These calculated values have been blurred a little, so none is exact.

Note on the N_O–Ti_Zr complex in monoclinic ZrO₂: E_b (energy released on pairing) for neutral pair from neutral constituents with approximate HSE06 is about 0.5 eV.
For the E_b (energy released on pairing) for neutral pair from neutral constituents of Si on Al's site next to Y on Al's site in wurtzite AlN (P63mc), approximate HSE06 yields about 0.23 eV.
For the Na_Sr–Na_Sr complex in tetragonal SrTiO₃ (I4/mcm) (remark: sensitive to the host's soft mode; the perfect host can distort, which the reference lacks; the host may rearrange around Na_Sr–Na_Sr(0)), approximate HSE06 gives the E_b (energy released on pairing) for neutral pair from neutral constituents as 0.97 eV.
Within approximate HSE06, the E_b (energy released on pairing) for neutral pair from neutral constituents for the Mg_Ga–Beᵢ complex in GaN comes to 4.48 eV.
For reference, the approximate HSE06 E_b (energy released on pairing) for neutral pair from neutral constituents for the Al_Ge–V_Ge complex in Ge (remark: Al_Ge–v_Ge(-2) may not be converged) is 0.4 eV.
